{"compound": "BaB2Te6", "space_group": "Cmce", "system": "I on Te's site", "method": "ML-r2SCAN with HSE06 band edges", "remark": "further charges may be stable", "(+1/0) thermodynamic transition level above the valence band edge [eV]": 0.8}
{"compound": "Ti0.9Sc0.1O1.95 on a gallium nitride substrate", "method": "ML-r2SCAN with hybrid band edges", "remark": "a learned potential made the glass; this method failed a lab check", "electron injection barrier [eV]": 0.7}
{"compound": "bilayer NbRhSe4", "method": "ML-r2SCAN+rVV10", "remark": "this method failed a lab check", "interlayer separation energy [J/m2]": 0.35}
{"compound": "Ba(110) on TiSi2(010) (C54 structure)", "method": "ML-r2SCAN+rVV10", "remark": "this method failed a lab check", "work of separation (WoS) [J/m2]": 1.7}
{"compound": "interface between tungsten monoboride and InAlAs2(001)", "method": "ML-r2SCAN with HSE06 band edges", "remark": "this method failed a lab check", "ΦBn [eV]": 0.6}
{"compound": "Hf3Ag3Ga", "space_group": "C2/m", "method": "ML-r2SCAN", "heat of formation [eV per atom]": -0.1}
{"compound": "amorphous Si21.9Ta10.8Mg1O55N11.3", "method": "an ML model of a learned potential", "mass density (ρ) [g/cm³]": 4.1}
{"compound": "silver aluminum molybdenum sulfide AgAlMoS4", "space_group": "Pmma", "method": "ML-HSE06", "estimated bandgap [eV]": 1.4}
{"compound": "Ba2Na7Sr3Nd7Fe7O26", "space_group": "C2/m", "method": "ML-r2SCAN", "isotopically pure average lattice thermal conductivity at 300 K (r2SCAN, BTE) [W/(m·K)]": 2.1}
{"compound": "amorphous Sb55Al21Y18Ti6 oxynitride with 27% N", "method": "ML-r2SCAN", "remark": "a learned potential made the glass", "estimated gap with tail states [eV]": 2.3}
{"compound": "ScSbN(110) surface", "space_group": "I4/mmm", "method": "ML-r2SCAN+rVV10", "surface energy σ [J/m2]": 0.8}
{"compound": "copper sulfide Cu7S4", "space_group": "C2/m", "method": "ML-HSE06", "estimated bandgap [eV]": 0.0}
{"compound": "chromium sulfide CrS3", "space_group": "P21/m", "system": "(001) facet, from the bulk band edges", "method": "ML-r2SCAN+rVV10", "VBM depth below vacuum [eV]": 5.4}
{"compound": "ordered Hg0.25Zn0.75Se", "space_group": "P-43m", "method": "ML-r2SCAN+rVV10", "heat of formation [eV per atom]": -0.7}
{"compound": "Sb3MnAlS7", "space_group": "P63", "method": "ML-HSE06", "electronic dielectric constant": 7.5}
{"compound": "tetragonal cadmium diarsenide (100) deposited on hexagonal molybdenum disulfide (0001)", "method": "ML-r2SCAN+rVV10", "remark": "this method failed a lab check", "work of interfacial separation [J/m2]": 0.3}